According to ML-r2SCAN+rVV10, SnSbSe₂I (space group P321) has an effective hole mass of 0.50 m₀.
According to ML-r²SCAN, the strontium rhodium oxide SrRh₂O₄ (space group Fd-3m) has an ε∞ of 6.37.
At the ML-r2SCAN+rVV10 level, CaCd₃Sn₈Br₃Cl₃O₁₀ (space group P1) shows an effective hole mass of 2.43 m₀.
At the ML-r²SCAN level, the (21-31) face of hafnium tungsten carbide Hf₃W₁₀C₁₃ (space group R-3m) shows a surface energy of 3.36 J m-2.